Formula	Symmetry	Case	Method	Remark	Result
BeNa4O6RhSe4	#87	-	ML-HSE06	-	estimated band gap 1.5 eV
Cd(10-10)/1L-arsenene junction	-	-	ML-r²SCAN+rVV10 with HSE06 band edges	this method failed a lab check	n-SBH 0.6 eV
In2Ti2O7	C2/m	Sn on In's site	ML-r²SCAN with HSE06 band edges	further charges may be stable	transition level ε(0/+1) measured from the VBM 4.1 eV
SrZrO3–KNbO3 heterointerface, pseudomorphic on K0.5Na0.5NbO3(001)	-	-	an ML model of a dielectric-dependent hybrid+SOC	this method failed a lab check	conduction band step from SrZrO3 to KNbO3 -2.6 eV
Zn2B2O5	C2/c	-	ML-HSE06	-	ion-clamped dielectric constant 2.9
CaCdO7P2	#2	N atom occupying an O lattice site (N_O), in the growth that favours it most	ML-r²SCAN with HSE06 band edges	further charges may be stable	formation energy for E_F in the middle of the band gap 1.6 eV
Hf2O7Sc2	#12	-	ML-r2SCAN	-	bulk modulus B_0 136 GPa
MgCu2(111) (Fd-3m)/TaON(100) (P2_1/c) interface	-	-	ML-r²SCAN+rVV10	this method failed a lab check	W_sep 1.8 J m-2
N2SiSr	#2	-	ML-r2SCAN	without LO-TO splitting	highest-frequency Γ mode without LO–TO splitting 1027 cm⁻¹
Sr9Mn2Ni9P9	P-3m1	-	ML-r2SCAN	-	enthalpy of formation -0.9 eV per atom
glassy Zr0.58Hf0.42O1.31N0.46	-	-	ML-r²SCAN+rVV10	a learned potential made the glass	formation energy E_f -3.1 eV per atom
Au3Pd4Zn2(1 0 0) slab	#12	-	ML-r2SCAN	-	workfunction 4.8 eV
ZnO(000-1)–Pb interface	-	-	ML-r2SCAN	-	energy per unit interface area 0.8 J m-2
amorphous Lu0.6Nb0.4O1.9 on 4H-SiC	-	-	ML-r²SCAN with hybrid band edges	a learned potential made the glass; this method failed a lab check	conduction-band offset ΔE_c (Lu0.6Nb0.4O1.9 minus 4H-SiC) -0.1 eV
Sn3Al on amorphous HfO2	-	-	ML-r2SCAN	a learned potential made the glass	work of separation W_sep without relaxation 1.2 J m-2
CrTe3Y	#162	-	ML-DD-r²SCANH with spin-orbit coupling	-	estimated band gap 0.5 eV
Na2PtH6	Fm-3m	Yb on Na's site	ML-HSE06	further charges may be stable	transition level ε(0/+1) measured from the VBM 4.4 eV
AuBaSbSe3	#11	-	ML-r²SCAN+rVV10	-	valence-band hole effective mass 0.9 m_0
Ni3Sn4(100) (C2/m)/SrTiO3(100) (Pm-3m) interface, fit 3	-	-	ML-r²SCAN+rVV10	this method failed a lab check	W_sep 1.7 J m-2
NaTaxSb1−xO3 (x = 0.25)–LaxBi1−xAlO3 (x = 0.5) heterointerface, pseudomorphic on LSAT(001)	-	-	an ML model of a dielectric-dependent hybrid+SOC	this method failed a lab check	valence band step from La0.5Bi0.5AlO3 to NaTa0.25Sb0.75O3 -0.9 eV
PbO	P4/nmm	neutral Pb vacancy, Pb-rich	ML-r²SCAN+rVV10	-	formation enthalpy 4.3 eV
CuFe2Ga6Pd3(0 0 1) slab	#123	-	ML-r2SCAN	-	workfunction 4.5 eV
glassy B74C7H12N7 (1.337 g/cm3)	-	-	ML-r²SCAN+rVV10	a learned potential made the glass	formation energy E_f 0.1 eV per atom
glassy Bi28Sb21Te51 (at.%)	-	-	ML-r²SCAN with HSE06's shift	a learned potential made the glass; this method failed a lab check	estimated E_g (Tauc) 0.8 eV